Machine-learning estimates for known or invented materials (not simulated directly).

[ML-r2SCAN+rVV10] Ag8Ga2Al (C2/m): free-carrier plasma energy without interband screening = 7.2 eV